# Predictions of a model fitted to DFT for known or invented materials (not calculations)

According to ML-r²SCAN, Mn₁₄Nb₈SiSbAs₂₈ (space group Cmmm) has a largest spin moment within a sphere of 3.56 μB.
According to ML-r²SCAN, TbAl7Fe5Cu2W (space group P-3m1) (remark: 4f moments left out) has a largest spin moment within a sphere of 2.31 μB.
According to ML-r2SCAN+U+rVV10, Rb₂NaCrI₆ (space group Fm-3m) has a largest spin moment within a sphere of 3.14 μB.
According to ML-r²SCAN, CrMoN2 (space group P3m1) has a largest spin moment within a sphere of 2.25 μB.
At the ML-r²SCAN level, LaFeCr₂ (space group Cmcm) shows a largest spin moment within a sphere of 2.86 μB.
According to ML-r²SCAN, Mg₃Mn₆Ni₂PdC₃ (space group Imm2) has a largest spin moment within a sphere of 3.11 μB.
At the ML-r²SCAN level, Fe₃SiW₆ (space group P6₃/mcm) shows a largest spin moment within a sphere of 2.10 μB.
According to ML-r²SCAN, Zr₄Mn₂Ga₅Cu₆Mo₂ (space group P3₁21) has a largest spin moment within a sphere of 3.34 μB.